## crystalline CaN electrode on a-SiO2
ML-r2SCAN meta-GGA results
remark: a learned potential made the glass
unrelaxed work of separation: 2.25 J m-2

## largely disordered Hf3Ru on amorphous ZrO2
ML-r2SCAN meta-GGA results
remark: a learned potential made the glass
unrelaxed work of separation: 4.63 J m-2

## crystalline Ni3Tc electrode on a-ZrO2
ML-r2SCAN meta-GGA results
remark: a learned potential made the glass
unrelaxed work of separation: 1.92 J m-2

## FeNb electrode on a-Al2O3
ML-r2SCAN meta-GGA results
remark: a learned potential made the glass
unrelaxed work of separation: 2.56 J m-2

## largely disordered AuY on amorphous Al2O3
ML-r2SCAN meta-GGA results
remark: a learned potential made the glass
unrelaxed work of separation: 3.56 J m-2

## MgAl electrode on a-Al2O3
ML-r2SCAN meta-GGA results
remark: a learned potential made the glass
unrelaxed work of separation: 1.66 J m-2

## largely disordered Pb3Ti on amorphous Al2O3
ML-r2SCAN meta-GGA results
remark: a learned potential made the glass
unrelaxed work of separation: 0.69 J m-2

## Mn3Lu electrode on a-ZrO2
ML-r2SCAN meta-GGA results
remark: a learned potential made the glass
unrelaxed work of separation: 3.74 J m-2

## Nb3Cu electrode on a-Al2O3, interfacial oxygen 7 nm⁻²
ML-r2SCAN meta-GGA results
remark: a learned potential made the glass
unrelaxed work of separation: 2.20 J m-2

## crystalline AuC electrode on a-Al2O3
ML-r2SCAN meta-GGA results
remark: a learned potential made the glass
unrelaxed work of separation: 1.17 J m-2

## Ta3Y electrode on a-ZrO2, interfacial oxygen 2 nm⁻²
ML-r2SCAN meta-GGA results
remark: a learned potential made the glass
unrelaxed work of separation: 4.00 J m-2

## crystalline VLuN2 on amorphous HfO2
ML-r2SCAN meta-GGA results
remark: a learned potential made the glass
unrelaxed work of separation: 2.34 J m-2

## CoTa electrode on a-HfSiO4
ML-r2SCAN meta-GGA results
remark: a learned potential made the glass
unrelaxed work of separation: 1.94 J m-2

## Re3Ru on amorphous HfSiO4
ML-r2SCAN meta-GGA results
remark: a learned potential made the glass
unrelaxed work of separation: 1.34 J m-2

## FeNb electrode on a-ZrO2, interfacial oxygen 4.5 nm⁻²
ML-r2SCAN meta-GGA results
remark: a learned potential made the glass
unrelaxed work of separation: 3.34 J m-2

## Bi3Co electrode on a-HfSiO4
ML-r2SCAN meta-GGA results
remark: a learned potential made the glass
unrelaxed work of separation: 0.13 J m-2

## Ru3Sr on amorphous ZrO2
ML-r2SCAN meta-GGA results
remark: a learned potential made the glass
unrelaxed work of separation: 2.42 J m-2

## largely disordered AlTa electrode on a-HfSiO4, interfacial oxygen 7 nm⁻²
ML-r2SCAN meta-GGA results
remark: a learned potential made the glass
unrelaxed work of separation: 1.66 J m-2

## crystalline IrMoN2 electrode on a-Al2O3
ML-r2SCAN meta-GGA results
remark: a learned potential made the glass
unrelaxed work of separation: 1.66 J m-2

## crystalline TiN on amorphous ZrO2
ML-r2SCAN meta-GGA results
remark: a learned potential made the glass
unrelaxed work of separation: 2.01 J m-2

## YTa on amorphous ZrO2
ML-r2SCAN meta-GGA results
remark: a learned potential made the glass
unrelaxed work of separation: 4.08 J m-2

## largely disordered PtY electrode on a-Al2O3, interfacial oxygen 4.5 nm⁻²
ML-r2SCAN meta-GGA results
remark: a learned potential made the glass
unrelaxed work of separation: 3.28 J m-2

## crystalline HfMoC2 electrode on a-Al2O3, interfacial oxygen 7 nm⁻²
ML-r2SCAN meta-GGA results
remark: a learned potential made the glass
unrelaxed work of separation: 2.08 J m-2

## Au3Zr electrode on a-ZrO2, interfacial oxygen 7 nm⁻²
ML-r2SCAN meta-GGA results
remark: a learned potential made the glass
unrelaxed work of separation: 4.20 J m-2